Surrogate-model predictions

At the ML-HSE06 level, a silver–oxygen defect pair (Ag_{Hf}–Oᵢ) in monoclinic HfO₂ shows a complex binding energy (energy released on pairing) for neutral defects of 1.4 eV.

According to ML-estimated r²SCAN, antimony diffusing interstitially in θ-Al₂O₃ (q=+1) has a migration barrier of 0.52 eV.